Approximate values: calculated results with some random noise added.

Approximate HSE06 puts the top of the highest hop in which the guest moves for vacancy-mediated Ti diffusion on the Sc sublattice in Sc2O3 (scandium oxide) (Ia-3, bixbyite, -2 charge state) at 2.43 eV.
Evaluating the migration barrier (in all three dimensions) for B interstitial migration in InP (indium phosphide) (F-43m, zinc-blende, +1 charge state) with approximate HSE06 gives 1.22 eV.
Based on approximate HSE06, the segregation energy (from the interior of In0.25Ga0.75As) for Fe in place of Ga or In at the interface of In0.25Ga0.75As on GaAs(001) (1.56×10¹⁴ per cm²) is estimated at 0.05 eV.
In the approximate r2SCAN description of substitutional S on Ge or Si sites at the Ge/Si0.25Ge0.75(001) interface (1.59 x 10^14 cm^-2) (remark: the alloy is an ordered stand-in), the energy relative to the main interface site (as an interstitial, in the interface) is -0.06 eV.
The approximate HSE06 functional places the transition level above valence band (0/-2) for the complex formed by interstitial H and Y on the Ge site in α-quartz GeO2 (P3_121) (remark: the host may rearrange around Y_Ge–H_i(-2); at or just beyond a band edge in HSE06) at about 5.35 eV.
Entry for the complex formed by N on the O site and Ge on the In site in bixbyite In2O3: approximate HSE06 transition level above valence band (+3/0) = about 2.10 eV.
The predicted partition energy (inside In0.5Al0.5P less inside In0.5Ga0.5P) for Zn in place of Al, Ga or In at the interface of In0.5Al0.5P on In0.5Ga0.5P(001) (1.55×10¹⁴ per cm²), using approximate HSE06, is about 0.21 eV.
This section concerns Ni in Ru at 700 K, whose segregation energy at the deepest site in approximate r2SCAN is about -0.58 eV.
The value we adopt for the approximate HSE06+SOC electron barrier from the first layer into the second of the Al0.0625Ga0.9375As0.3125P0.6875–AlP heterointerface, (001) orientation, at the in-plane lattice constant of GaP is about -0.7 eV.
The migration barrier (along [0 0 1]) for W interstitial migration in ordered Hf0.5Zr0.5O2 (Pc, ordered ferroelectric, +2 charge state), according to approximate r2SCAN, is 2.47 eV.
Q: What is the approximate HSE06+SOC hole barrier from the first layer into the second for In0.6875Ga0.3125Sb/In0.5Al0.5Sb on In0.6875Ga0.3125Sb(001)? A: about 0.3 eV.
We consider the PbF2(111)–Pb(111) interface (remark: this method failed a lab check: a work of adhesion's change between two substrates), for which the approximate r2SCAN+rVV10 work of separation is about 0.43 J/m².
Approximate r2SCAN with hybrid band edges puts the hole barrier for the interface between a-Sn0.9Hf0.1O1.22N0.52 and GaN (remark: a learned potential made the glass) at -0.35 eV.
Approximate r2SCAN predicts the activation energy of diffusion for vacancy-mediated Cu diffusion on the Co sublattice in Co (P6_3/mmc, hcp) to be about 2.9 eV.
For the complex formed by interstitial H and an O-on-N antisite defect in Si2N2O (Cmc2_1) (remark: the host may rearrange around O_N–H_i(-2); some electrons of O_N(-3) may be the host's own), the binding energy (positive if they attract) (Fermi level at the conduction band's bottom) at the approximate HSE06 level of theory is about -0.6 eV.
Approximate r2SCAN (VASP, relaxed) predicts the segregation energy from the bulk for substitutional Sb on Si site 1 (1 Ge and 3 Si neighbors) in layer 3 of the a-Ti0.33(Si,Ge)0.67/Si0.5Ge0.5 interface (sample 3) to be about -0.38 eV.
